Compound & Symmetry & Functional & Result \\
\hline
InGa7P8 & F-43m & ML-r²SCAN & mean linear CTE at 300 K 5.4 ×10⁻⁶ K⁻¹ \\
As3N4 & P63/m & ML-r²SCAN, quasi-harmonic to first order & mean linear thermal expansion coefficient at 300 K from r2SCAN 6.3 ×10⁻⁶ K⁻¹ \\
LaSi$_{2}$ & P6$_{4}$22, No. 181 & ML-r²SCAN & mean linear CTE at 300 K 12.2 ×10⁻⁶ K⁻¹ \\
Sc3CuN & Imma & ML-r²SCAN, quasi-harmonic to first order & mean linear thermal expansion coefficient at 300 K from r2SCAN 9.2 ×10⁻⁶ K⁻¹ \\
Mo$_{3}$Ga$_{3}$N & Fd$\bar{3}$m, No. 227 & ML-r²SCAN & mean linear CTE at 300 K 9.2 ×10⁻⁶ K⁻¹ \\
ZnInBiO4 & R3m & ML-r²SCAN, quasi-harmonic to first order & mean linear thermal expansion coefficient at 300 K from r2SCAN 6.0 ×10⁻⁶ K⁻¹ \\
ordered Hf$_{0.5}$Zr$_{0.5}$Co & R$\bar{3}$, No. 148 & ML-r²SCAN, quasi-harmonic to first order & mean linear thermal expansion coefficient at 300 K from r2SCAN 7.4 ×10⁻⁶ K⁻¹ \\
Mg$_{2}$Sn$_{3}$O$_{8}$ & P4$_{3}$32, No. 212 & ML-r²SCAN & mean linear CTE at 300 K 5.1 ×10⁻⁶ K⁻¹ \\
Mg$_{13}$NbGeO$_{14}$ & Cc, No. 9 & ML-r²SCAN & mean linear CTE at 300 K 9.7 ×10⁻⁶ K⁻¹ \\
AlIn3H12 & Cmmm & ML-r²SCAN & mean linear CTE at 300 K 24.2 ×10⁻⁶ K⁻¹ \\
AlO$_{2}$ & P4$_{2}$/mnm, No. 136 & ML-r²SCAN & mean linear CTE at 300 K 4.7 ×10⁻⁶ K⁻¹ \\
Y$_{2}$Al & P6$_{3}$/mmc, No. 194 & ML-r²SCAN & mean linear CTE at 300 K 10.8 ×10⁻⁶ K⁻¹ \\